# Machine-learning estimates for possibly hypothetical materials (not first-principles results)

We ran ML-r²SCAN+rVV10 on amorphous Ga82Sr18 oxide (remark: a learned potential made the glass) and found that its material density is 4.97 g/cm^3.

When TiIr on InP(110) is calculated with ML-DFT (r2SCAN), the specific interfacial energy is 0.50 J/m^2.

We ran ML-DFT (r2SCAN) on intermetallic Ca14Cu13Pd13 in P3_221, no. 154 and found that its modulus of rigidity (G) is 28.2 GPa.

When NiB8Pt3Rh12 in Amm2 is calculated with ML-DFT (r2SCAN), the ω_p is 3.99 eV.

We ran ML-DFT (r2SCAN) on MnGaO3 (manganese gallium oxide) in Ibca, no. 73 and found that its hole eff. mass is 4.3 m_0.

We ran ML-DFT (r2SCAN) on intermetallic Ni2Cu3Au4 in I4/mmm, no. 139 and found that its formation energy is 0.01 eV atom⁻¹.

When amorphous Lu37Hf35La28 oxynitride with 25% N is calculated with ML-r²SCAN+rVV10 (remark: a learned potential made the glass), the Young's modulus E is 110 GPa.

We ran ML-DFT (r2SCAN) on intermetallic AcTa6Al5Cr5 in Cmm2, no. 35 and found that its formation energy is -0.09 eV atom⁻¹.